Neural-network predictions for possibly hypothetical materials (not first-principles results).

1. ordered AgInSe1.5S0.5 (space group No. 5), tungsten atom occupying an indium lattice site: ML-HSE06 (remark: further charges may be stable) (+1/0) defect level above the top of the valence band 0.99 eV
2. strontium molybdate (space group No. 88), nitrogen atom occupying an oxygen lattice site: ML-HSE06 (remark: further charges may be stable) (+1/0) defect level above the top of the valence band 2.03 eV
3. TlTaS3 (space group No. 62), lead atom occupying a thallium lattice site: ML-HSE06 (remark: further charges may be stable) (+1/0) defect level above the top of the valence band 1.08 eV
4. schafarzikite-type MgSb2O4, tellurium atom occupying an antimony lattice site: ML-r2SCAN with HSE06 band edges (remark: further charges may be stable) (+1/0) defect level above the top of the valence band 2.60 eV
5. CdAl4P4S (space group No. 160), antisite sulfur on the phosphorus sublattice: ML-HSE06 (remark: further charges may be stable) (+1/0) defect level above the top of the valence band 2.52 eV
6. 6H-perovskite Ba3MgSb2O9, iron atom occupying a magnesium lattice site: ML-DD-RSH-CAM (remark: further charges may be stable) (+1/0) defect level above the top of the valence band 3.92 eV
7. BaYAgSe3 (space group No. 63), yttrium vacancy: ML-HSE06 (remark: further charges may be stable) (+1/0) defect level above the top of the valence band 0.30 eV
8. ordered CuInSe0.5S1.5 (space group No. 5), hydrogen at an interstitial site: ML-HSE06 (remark: further charges may be stable) (+1/0) defect level above the top of the valence band 1.07 eV
9. BaNiO2 (space group No. 63), neodymium atom occupying a barium lattice site: ML-r2SCAN with HSE06 band edges (remark: further charges may be stable; 4f levels left out) (+1/0) defect level above the top of the valence band 1.73 eV
10. yttrium tantalate (space group No. 13), manganese atom occupying a tantalum lattice site: ML-r2SCAN with HSE06 band edges (remark: further charges may be stable) (+1/0) defect level above the top of the valence band 1.06 eV
11. LaZnAsO (space group No. 129), zirconium atom occupying a lanthanum lattice site: ML-HSE06 (remark: further charges may be stable) (+1/0) defect level above the top of the valence band 1.21 eV
12. rocksaline MgWN2, lithium atom occupying a magnesium lattice site: ML-r2SCAN with HSE06 band edges (remark: further charges may be stable) (+1/0) defect level above the top of the valence band 0.01 eV